Estimates, from a fitted model

For each compound: ML-estimated atomic volume Ω [Å³ per atom]; ML-estimated enthalpy of formation [eV/atom]; ML-estimated bulk modulus [GPa]
La<sub>2</sub>Yb: 40.0 -0.05 21.5
Ba<sub>0.28</sub>K<sub>0.72</sub>SbO<sub>3</sub>: 14.46 -2.0 114
LaMn0.1Ti0.9O3: 12.30 -3.5 157
Mo<sub>8</sub>C<sub>41</sub>: 8.47 0.02 265
SrAlBi: 30.7 -0.56 39.0
Ce2Sn5: 26.7 -0.64 61
Cu<sub>2</sub>NiMoO<sub>6</sub>: 12.27 -1.4 88
Cu<sub>0.08</sub>N<sub>2</sub>Zr<sub>0.92</sub>: 10.90 -1.2 232
Rb2Li3Si2Se5O2: 23.2 -1.6 25.3
SrTb<sub>2</sub>Te<sub>4</sub>: 34.0 -1.7 41.7
Yb<sub>5</sub>Sc<sub>11</sub>Sn<sub>8</sub>: 24.7 -0.75 65
Rb<sub>2</sub>FeLiC<sub>6</sub>O<sub>6</sub>: 15.25 -1.1 40.0
AlV(WO<sub>4</sub>)<sub>2</sub>: 10.68 -2.5 188
tetragonal Ge<sub>5</sub>Cu<sub>8</sub>C<sub>4</sub>B<sub>8</sub>O<sub>16</sub> (space group P4<sub>2</sub>/mmc, no. 131): 13.27 -1.3 58
NiGaMn<sub>2</sub>: 13.07 -0.24 118
AgH<sub>3</sub>Si<sub>5</sub>BrN<sub>2</sub>O<sub>2</sub>: 16.28 -0.8 29.0
MnCu<sub>2</sub>W<sub>2</sub>O<sub>10</sub>: 10.85 -1.8 147
SrTi(VO4)2 (space group C2/c): 13.94 -2.8 70
SrGa: 31.4 -0.45 32.3
CoFe2Ge3O9 (space group P63/m): 11.61 -1.8 126
La<sub>10</sub>Al<sub>5</sub>I<sub>4</sub>: 32.0 -0.9 42.8
Gd2Co2Sn: 21.0 -0.40 73
K<sub>2</sub>SiAs<sub>2</sub>: 29.4 -0.54 21.8
Sc<sub>5</sub>Te<sub>2</sub>Au<sub>2</sub>: 22.2 -1.0 85
CsCd<sub>2</sub>SnBr<sub>4</sub>Cl<sub>3</sub>: 31.4 -1.3 16.8
H<sub>8</sub>WAs<sub>4</sub>O<sub>2</sub>Cl<sub>3</sub>: 15.73 -0.51 12.8
NaHoSe<sub>2</sub>: 25.3 -1.9 42.0
S<sub>2</sub>La<sub>2</sub>C<sub>12</sub>O<sub>7</sub>: 15.15 -0.9 35.3
TePd4: 15.95 -0.24 142
hexagonal In<sub>6</sub>LuS<sub>2</sub> (space group P-62m, no. 189): 24.4 -0.57 51
HfGe<sub>4</sub>Sb: 19.67 -0.32 96
K<sub>2</sub>Mo<sub>2</sub>SrO<sub>8</sub>: 16.69 -2.4 38.5